Estimates, from a fitted model

# ML-estimated refraction index; ML-estimated average volume per atom [Å³]; ML-estimated band gap [electron-volts]; ML-estimated enthalpy of formation [eV/at.]
Ca2ZnGe2W3O16: 2.04, 11.85, 4.1, -2.39
Mg9V6NiCl2O30: 1.86, 12.49, 2.8, -2.45
Sr3B2H12O12: 1.57, 9.33, 6.3, -1.88
Ir0.66Sn0.34O2 (P42/mnm): 1.49, 11.10, 1.0, -1.17
CaCr2H8C2N2O4: 1.74, 9.97, 3.1, -1.04
Ru2Tl2S3O12: 1.89, 14.24, 2.1, -1.34
KCsPrPO5: 1.71, 16.73, 5.8, -2.94
Al0.8Ga0.2N: 2.13, 10.63, 5.3, -1.47
Ag6S2ClO8F: 1.82, 14.66, 3.2, -0.99
Na2Be2S3O12 (No. 198): 1.51, 11.99, 7.8, -2.07
Li2PtCl3I3: 2.56, 26.4, 1.3, -0.97
NH4NbO3: 1.88, 9.32, 3.9, -1.39
Cd0.1Fe0.9Te: 3.63, 22.6, 0.56, -0.18
LiY(IrO3)2: 2.08, 11.07, 0.21, -1.88
Pb0.516Cr0.004Cd0.394Sr0.085F2: 1.69, 15.26, 5.5, -2.54
KAg(GeN)2: 2.48, 18.64, 1.9, -0.09
PbZr0.12Ti0.88O3: 2.50, 13.02, 3.7, -2.55
CaAg2NIO3: 2.07, 17.49, 2.7, -0.92
Mn3SiO4F2: 1.68, 11.98, 5.8, -2.69
RbYO2: 1.84, 16.95, 5.6, -3.03
Sr2Br2CF6: 1.53, 17.70, 6.5, -2.92
Na11Bi2H3O7: 1.91, 16.60, 2.2, -1.32
Tl0.93Cu4.07Sr2Mg3O11: 2.43, 11.78, 1.5, -1.89
Tm6HfTi6W2O29: 2.22, 11.71, 3.4, -3.40
Zn2AsH2CO7: 1.69, 10.64, 4.8, -1.53
Rb3WBr3O12: 1.74, 17.69, 4.1, -0.93
BaSrCaCl6: 1.67, 28.2, 7.2, -2.84
Zn0.96Cd0.04S: 2.29, 20.0, 3.5, -1.04
Pb0.82Ba0.18TiO3: 2.50, 12.89, 3.5, -2.69
nickel orthotitanate (Ni2TiO4): 2.22, 10.27, 2.8, -2.13
Al5In3O12: 1.85, 10.36, 4.8, -2.85
Ba6Co(BN2)2N3: 2.38, 20.0, 1.3, -0.96